1. Ru$_{2}$CrSi$_{6}$ (C222, orthorhombic): ML-r2SCAN C33 443 GPa
2. Ca$_{4}$Si$_{2}$Bi$_{3}$BO$_{14}$ (P$\bar{1}$, triclinic), temp. 300 K: ML-r2SCAN percentage contribution of tunneling to thermal conductivity 32.5